Estimates for ideal, clean interfaces

| Compound | Method | Remark | Work of separation [J/m^2] |
|---|---|---|---|
| Pmmn TaNi3(001) on R-3 MgPdF6(0001) | ML-predicted r2SCAN+rVV10 | this method failed a lab check: work of separation | 3.35 |